All values below are estimates from a machine-learned model of what the named method would give, not calculations or measurements. Some random noise has been added.

ML-predicted DFT-HSE06 puts the association energy (neutral defects, energy released on pairing) for the Cr–Mn complex (Cr_Ge–Mn_i) in diamond-cubic Ge (#227) at 2.7 eV.
Method: ML-predicted DFT-HSE06; property: binding energy (positive if they attract) (between neutral defects); structure: Hf_Ge-S_Ge in α-Ge; value: 2.3 eV.
What does ML-predicted DFT-HSE06 give for the binding energy (positive if they attract) (between neutral defects) of the (F_{Ge} + Fe_{Ge}) complex in germanium (Ge)? 1.3 eV.
Going by ML-predicted DFT-HSE06, the pairing energy (neutral pair from neutral constituents, energy cost of separating the pair) for a complex of a sodium interstitial defect and a hydrogen interstitial defect in zinc blende SiGe (ordered alloy phase) should be 1.23 eV.
Based on ML-predicted DFT-HSE06, the total binding energy for a vacancy decorated with one C and two Ga on adjacent substitutional sites in Si (remark: all defects neutral) is estimated at about 3.05 eV.
The total association energy (energy released when the vacancy and all dopants come together, all species neutral) obtained with ML-predicted DFT-HSE06 for a vacant site bordered by one In and two S in substitutional positions in Si-I is 7.28 eV.
With ML-predicted DFT-HSE06, the trapping energy (energy released when the neutral cluster binds one more neutral interstitial) for the Mo_i defect attached to a single Zn2V defect in diamond-cubic Ge (Fd-3m) is about 2.26 eV.
For the E_bind for neutral defects (isolated defects minus complex) for W on Ge's site next to interstitial S in diamond-cubic Ge (Fd-3m), the ML-predicted DFT-HSE06 value is about 1.3 eV.
System: S at an interstitial site trapped by a monovacancy with one P substituted in its first shell in diamond-cubic Ge (Fd-3m); functional: ML-predicted DFT-HSE06; sequential binding energy (energy with which the preformed neutral cluster holds one further neutral interstitial): about 3.51 eV.
Evaluating the complex binding energy (energy released on pairing) for neutral defects for the chlorine–palladium complex (Cl_Si–Pd_i) in silicon-I with ML-predicted DFT-HSE06 gives 2.3 eV.
